Estimates, from a fitted model

# ML-estimated total thermal conductivity [W/(m K)]; ML-estimated Debye temperature [kelvin]; ML-estimated enthalpy of formation [eV/atom]; ML-estimated modulus of rigidity [gigapascals]; ML-estimated volume per atom [Å³]
Sm2BiBr9 0.391 137 -1.65 9 33
TeS₃ 1.60 175 0.00 10 26
CuScSeF 2.14 298 -2.10 34 16.0
Mg₂Sb₇Rh₁₂ 8.4 272 -0.53 54 17.0
Ag₈TiCs₆Te₃S₆ 0.273 145 -0.80 10 30
Nb2GeO7 2.60 455 -2.55 59 12.9
Ag2Sn4Pb3S9 0.449 192 -0.42 19 24
PtTmSb 3.01 259 -1.27 58 23